Surrogate-model predictions

3C-SiC (F-43m), Sn at a site normally held by C and the V_C defect on neighbouring sites / ML-HSE06 / binding energy of the 0 complex 2.36 eV
bixbyite In2O3 (Ia-3), Fe_In substitutional defect next to Hf at a site normally held by In / ML-predicted HSE06 / binding energy (positive if they attract) (Fermi level at mid-gap) 0.08 eV
monoclinic HfO2, single Cd atom replacing Hf immediately neighbouring the Mg-on-Hf substitution / ML-predicted HSE06 / pair binding energy (Cd_Hf(-1) + Mg_Hf(0) → Cd_Hf–Mg_Hf(-1)) 1.02 eV
monoclinic ZrO2, La substituting for Zr paired with a vacant Zr site / ML-HSE06 / binding energy (positive if they attract) (La_Zr(-1) + v_Zr(-2) → La_Zr–v_Zr(-3)) 0.65 eV
zinc-blende CdTe, Ca at a site normally held by Cd as a nearest neighbour of one H atom in an interstitial position / ML-predicted HSE06 / binding energy for all-neutral constituents 0.21 eV
α-quartz SiO2, F on the O sublattice adjacent to Ag on the Si sublattice / ML-predicted HSE06 / binding energy at E_F = mid-gap 4.29 eV
zinc-blende GaSb, H_i interstitial next to an O interstitial / surrogate HSE06 / binding energy of the -1 complex 0.27 eV
β-Ga2O3, Al on Ga's site next to La on Ga's site / ML-HSE06 / binding energy of the 0 complex 0.06 eV
argutite (GeO2), Ga_Ge-Zr_Ge complex / ML-predicted HSE06 / pair binding energy at total charge -1 0.04 eV
zinc-blende InP, single As atom replacing P in the first coordination shell of the Cr_i defect / ML-predicted HSE06 / association energy for As_P(0) + Cr_i(0) → As_P–Cr_i(0) 0.17 eV
hafnon, HfSiO4, Ag substituting for Si paired with S at an O site / ML-predicted HSE06 / complex binding energy for total charge 0 4.04 eV
alpha-Al2O3 (R-3c), Cl_i defect with Zr at a site normally held by Al as its nearest neighbour / estimated HSE06 / binding energy of the pair in charge state +2 0.08 eV
wurtzite ZnO, one C atom in an interstitial position next to substitutional Cu on the Zn site / ML-estimated HSE06 / fixed-charge binding energy (q = +1) 0.83 eV
B1 MgO, nearest-neighbor pair of a tin atom occupying a magnesium site and gallium on the oxygen site / estimated HSE06 / association energy for Ga_O(+3) + Sn_Mg(+2) → Ga_O–Sn_Mg(+5) -1.5 eV
rutile SnO2, Ca on Sn's site next to interstitial Cr / ML-predicted HSE06 / equilibrium binding energy at the valence band's top 1.38 eV
hexagonal GaN, Ti on the Ga site beside a B atom occupying a Ga site / estimated HSE06 / reaction energy gain for B_Ga(0) + Ti_Ga(+1) → B_Ga–Ti_Ga(+1) 0.09 eV
β-Si3N4, C replacing a Si atom next to P at a N site / surrogate HSE06 / binding energy for C_Si(-2) + P_N(0) → C_Si–P_N(-2) 2.49 eV
HfZrO4 (Pc), complex of substitutional scandium on the hafnium sublattice and a potassium atom at an interstitial site, an ordered alloy / estimated HSE06 / pair binding energy at total charge -2 0.14 eV
diamond-cubic Ge, As_Ge-Sr_Ge complex / surrogate HSE06 / pair binding energy for a Fermi level at the valence band's top 0.83 eV
CuAu-I ordered InGaAs2 (P-4m2), interstitial F paired with the Ti-on-Ga substitution at nearest-neighbour distance, an ordered alloy / estimated HSE06 / binding energy (positive if they attract) (Ti_Ga(+1) + F_i(-1) → Ti_Ga–F_i(0)) 0.58 eV
wurtzite AlN (P63mc), scandium substituting for aluminum next to substitutional yttrium on the aluminum sublattice / estimated HSE06 / complex binding energy for total charge 0 -0.06 eV
cubic GaAs, lanthanum on the gallium site next to a Fe_i interstitial / ML-HSE06 / complex binding energy, La_Ga(0) + Fe_i(+1) → La_Ga–Fe_i(+1) 0.17 eV
Si2N2O (Cmc21), Ag_Si-Mg_Si complex / ML-HSE06 / complex binding energy for total charge -2 0.38 eV
cubic Y2O3 (Ia-3), N_O-Ni_i complex / ML-HSE06 / charge-conserving binding energy for N_O(+2) + Ni_i(+1) → N_O–Ni_i(+3) 0.21 eV
diamond, interstitial Be next to a Co_i interstitial / surrogate HSE06 / Fermi-level-dependent binding energy at the conduction band's bottom 1.44 eV
diamond cubic Si (Fd-3m), nearest-neighbor pair of interstitial Si and Pt on the Si site / ML-estimated HSE06 / Fermi-level-dependent binding energy at mid-gap 2.34 eV
2H-MoS2 (P63/mmc), vacant S site next to a single Mg atom replacing Mo / ML-estimated HSE06 / defect-pair binding energy for Mg_Mo(-2) + v_S(0) → Mg_Mo–v_S(-2) 0.82 eV
rhombohedral LaAlO3 (R-3c), Zr on Al's site next to a vacancy of La / ML-HSE06 / binding energy (positive if they attract) (Zr_Al(+1) + v_La(+1) → Zr_Al–v_La(+2)) 0.21 eV
zinc-blende BAs, complex of Ca in place of one B atom and a Te atom occupying an As site / estimated HSE06 / binding energy of the pair in charge state +1 0.44 eV
cuprite Cu2O, 1NN complex of C at an interstitial site with one C atom in place of a host Cu atom / surrogate HSE06 / binding energy of the +1 complex 2.79 eV
cubic BN, H_i interstitial beside an extra, interstitial F atom / ML-HSE06 / fixed-charge binding energy for F_i(0) + H_i(+1) → F_i–H_i(+1) 1.3 eV
bulk 2H-WSe2, Cd on W's site next to Ga on Se's site / ML-HSE06 / complex binding energy for total charge +1 1.19 eV